All values below are estimates from a machine-learned model of what the named method would give, not calculations or measurements. Some random noise has been added.

For a substitutional Te atom at the interface between NbGe2 and Si(110) (remark: an idealized interface), the interface segregation energy (lowest-energy interface site minus semiconductor bulk site) expected from ML-r2SCAN is -2.3 eV.
The ML-r2SCAN number for the segregation energy of interstitial Ag sitting between the SrGe (relaxed from COD 2311053) film and the Si(110) surface (remark: an idealized interface) is -3.2 eV.
ML-r2SCAN | the Al interstitial at the buried interface of Li (bcc)-covered SiGe(110) (remark: an idealized interface) | segregation energy per atom (most stable interface position minus a position inside the semiconductor) | about -1.9 eV
Our ML-r2SCAN estimate of the segregation energy (energy change on moving the dopant from inside the semiconductor to its most stable interface site) for As substituting for Ge at an interface site in the Cu/Ge(110) stack (remark: an idealized interface) is -1.01 eV.
